Estimates from a network trained on simulations for materials that may not exist

hexagonal Mo2GaC(0001) contact to scheelite ZrGeO4(001)
functional: ML-r2SCAN+rVV10 with HSE06 band edges
remark: this method failed a lab check
electron barrier: 1.45 eV

Rb2NaCa3GaI10 (P2/m, monoclinic), T/K = 300
functional: ML-r2SCAN+rVV10
isotopically pure lattice thermal conductivity: 0.33 W/(m K)

Cu2GeSnSeS3 (P4_2mc, tetragonal)
functional: ML-DFT-r2SCAN
hole mass: 0.79 m_e

Nb3ReOs (R-3m)
functional: ML-DFT-r2SCAN
shear modulus: 124 GPa

KEuAs2O7 (C2, monoclinic)
functional: ML-DFT-r2SCAN
hole mass: 7.5 m_e

Al/Ti-doped ZrO2 glass (11 cation % Al and 6 cation % Ti)
functional: ML-r2SCAN+rVV10
remark: a learned potential made the glass
density: 5.23 g/cm³

Ca2Zn2AgAs3 (P-3m1, trigonal)
functional: ML-HSE06 with spin-orbit coupling where it matters, averaged at 300 K
mean hole mass in HSE06: 0.280 mₑ

(Sc0.67B0.33)2O3 glass
functional: ML-DFT-r2SCAN
remark: a learned potential made the glass
static dielectric constant: 14.0

RaHfF6 (Cmme), S on F's site
functional: ML-r2SCAN with HSE06 band edges
remark: further charges may be stable
transition level above valence band (0/-1): 4.74 eV

Np6Ti9Pt2C17 (P-1)
functional: ML-DFT-PBEsol
resistivity at 300 K: 153 μΩ cm

interface between ScGa2 and BeTe(110)
functional: ML-r2SCAN with HSE06 band edges
remark: this method failed a lab check
electron barrier: 1.62 eV

Y4CoSe3 (Cmmm, orthorhombic)
functional: ML-DFT-r2SCAN
plasma frequency: 1.88 eV

Sr4Mg4Sb4IrPtRh6 (Amm2, orthorhombic)
functional: ML-DFT-r2SCAN
predicted band gap: 0.00 eV

Eu6B3BrN6Cl2 (P2_12_12_1, orthorhombic)
functional: ML-DFT-HSE06
predicted band gap: 2.03 eV

Ba2P2O7 (C2/c, monoclinic)
functional: ML-DFT-r2SCAN
electronic permittivity by r2SCAN: 2.70

lanthanum-silver-tellurium-selenium glass (52 at.% La, 20 at.% Ag, 15 at.% Te and 13 at.% Se)
functional: ML-DFT-r2SCAN
remark: a learned potential made the glass
static dielectric constant: 21.3

Rh2P (Pnma, orthorhombic)
functional: ML-DFT-PBEsol
shear modulus: 60 GPa

Ca2MgZn2 (C2/m, monoclinic)
functional: ML-DFT-r2SCAN
bulk modulus: 35.1 GPa

Dy5Pt2Sb (I4/mcm)
functional: ML-DFT-r2SCAN
bulk modulus: 74 GPa

MgTiO3 (Pnma, orthorhombic)
functional: ML-DFT-r2SCAN
predicted band gap: 2.96 eV

Mo host with H solute at T = 750 K
functional: ML-DFT-r2SCAN
free energy of segregation to grain boundaries: -0.82 eV

Ac2Ag2SbAsO9 (Pc, monoclinic), T/K = 300
functional: ML-DFT-r2SCAN
isotopically pure lattice thermal conductivity: 1.22 W/(m K)

Ba-doped SiO2 glass (7 cation % Ba)
functional: ML-r2SCAN with HSE06's shift
remark: a learned potential made the glass; this method failed a lab check
predicted Tauc gap: 7.01 eV

Lu (P6_3/mmc, hexagonal), isolated Ge solute atom
functional: ML-DFT-r2SCAN
heat of solution from its element: -1.19 eV

KSn2(PO4)3 (R-3, rhombohedral)
functional: ML-r2SCAN and HSE06
electronic permittivity: 2.61

Mo (Im-3m), dilute Cu solute
functional: ML-DFT-r2SCAN
heat of solution from its element: 1.12 eV

1L MoSSe (Se side down)/Au(111)
functional: ML-r2SCAN+rVV10
unrelaxed work of separation: 0.63 J/m²

AgZn4Bi (Cmmm, orthorhombic)
functional: ML-DFT-r2SCAN
formation energy: 0.13 eV/atom

a-SiO2/a-HfO2 (oxide layer: 50% Ba + 50% Gd)
functional: ML-DFT-r2SCAN
remark: a learned potential made the glass; this method failed a lab check; the HfO2 is largely crystalline
threshold shift: -0.970 V

Cs2Nd2NpTe6 (C2/m, monoclinic)
functional: ML-DFT-HSE06
remark: 4f levels left out
predicted band gap: 1.66 eV

face-centered cubic Au(100) contact to trigonal La2O2S(01-11)
functional: ML-r2SCAN+rVV10 with HSE06 band edges
remark: this method failed a lab check
electron barrier: 2.08 eV

InOF (Cmcm, orthorhombic), (010) slab
functional: ML-DFT-r2SCAN
ionization potential: 7.92 eV